Estimated by a model fitted to DFT

* BaPdS2(110) with a TaB2(0001) overlayer: ML-r2SCAN+rVV10 (remark: this method failed a lab check: work of separation) work of separation W_sep 2.77 J m⁻²
* TbZn(100) with a body-centered cubic W(110) overlayer: ML-r2SCAN+rVV10 work of separation W_sep 3.75 J m⁻²
* corundum-structured Ga2O3(0001)–Ir(111) interface: ML-r2SCAN+rVV10 (remark: this method failed a lab check: a work of adhesion's change between two substrates) work of separation W_sep 1.21 J m⁻²
* P4/mcc NbTe4(110) on P4/mbm Ta3B2(100): ML-r2SCAN+rVV10 work of separation W_sep 2.71 J m⁻²
* P-3m1 Ag2F(10-10) on P4/nmm LaOF(100): ML-r2SCAN+rVV10 (remark: this method failed a lab check: work of separation) work of separation W_sep 1.32 J m⁻²
* Al-ended Nb2AlC(0001)–Ca(111) interface: ML-r2SCAN+rVV10 (remark: this method has passed no lab check, and failed one on pairs that react) work of separation W_sep 1.84 J m⁻²
* Sr3SnO(110) with a Co2Si(100) overlayer: ML-r2SCAN+rVV10 work of separation W_sep 1.76 J m⁻²
* NbIr3(100) with a SrHg(100) overlayer: ML-r2SCAN+rVV10 work of separation W_sep 3.14 J m⁻²
* NbTe2(20-1) with a ScSe(100) overlayer: ML-r2SCAN+rVV10 work of separation W_sep 0.77 J m⁻²
* Rb2O(111) with a RbAu(110) overlayer: ML-r2SCAN+rVV10 work of separation W_sep 0.32 J m⁻²
* R-3m Bi2GeTe4(0001) on F-43m GaP(110): ML-r2SCAN+rVV10 work of separation W_sep 0.28 J m⁻²
* BaHfN2(001) with a zinc-blende BN(100) overlayer: ML-r2SCAN+rVV10 work of separation W_sep 1.3 J m⁻²
* P63/mmc Os(10-11) on Fm-3m Cu(110): ML-r2SCAN+rVV10 work of separation W_sep 4.14 J m⁻²
* MgO(100) with a cubic CdS(110) overlayer: ML-r2SCAN+rVV10 work of separation W_sep 0.43 J m⁻²
* Sr(111) on VSi2(0001) (C40 structure): ML-r2SCAN+rVV10 (remark: this method has passed no lab check, and failed one on pairs that react) work of separation W_sep 1.55 J m⁻²
* P-3m1 PtTe2(0001) on Fm-3m ThSe(100): ML-r2SCAN+rVV10 work of separation W_sep 1.05 J m⁻²
* CuScO2(10-10) with a NaMgAs(101) overlayer: ML-r2SCAN+rVV10 work of separation W_sep 0.76 J m⁻²
* Ba3P4(100) with a TiN(100) overlayer: ML-r2SCAN+rVV10 (remark: this method failed a lab check: work of separation) work of separation W_sep 0.73 J m⁻²
* P63/mmc Ta2GaC(0001) on Fm-3m SnF3(111): ML-r2SCAN+rVV10 (remark: this method failed a lab check: work of separation) work of separation W_sep 1.6 J m⁻²
* TaRu(110) with a Ti2O3(0001) overlayer: ML-r2SCAN+rVV10 work of separation W_sep 2.82 J m⁻²
* ScSi(010) with a NbB2(10-11) overlayer: ML-r2SCAN+rVV10 work of separation W_sep 2.21 J m⁻²
* TiGa3(001) with a Cr5B3(001) overlayer: ML-r2SCAN+rVV10 work of separation W_sep 5.54 J m⁻²
* TiN(100) with a Nb5Te4(110) overlayer: ML-r2SCAN+rVV10 work of separation W_sep 0.76 J m⁻²
* K2Pt(111) with a CaCrO4(110) overlayer: ML-r2SCAN+rVV10 work of separation W_sep 0.49 J m⁻²